Estimates, from a fitted model

For each compound: ML-estimated polycrystalline bulk modulus [GPa]; ML-estimated atomic volume [Å³ per atom]; ML-estimated heat conductivity [W/m·K]
TiSi1.9503Ru0.0197 | 149 14.05 47.4
CoHg2Bi4Te8S | 40.1 30.0 0.56
MnGeH6O6 | 64 8.62 2.20
YTiB4 | 204 10.22 64
MnSc2O4 [Fd-3m] | 171 12.16 7.3
YGe6 | 76 20.0 16.8
V3CrO5 [Pbam] | 172 9.98 4.88
Ni0.6Fe2.4O4 | 197 10.21 8.2
Ag3In2Br9 | 14.3 30.4 0.399
Na5ScS4 | 35.7 22.2 2.63
MnGe2 | 93 15.04 10.6
Re3O | 352 12.75 26.6
Fe6HgWO13 | 166 11.54 3.29
Sc2Fe3F12 | 75 13.55 2.31
ErCuSi2 [P4/nmm] | 110 16.75 24.2
Ta2Ni4O9 [P-3c1] | 187 10.49 4.91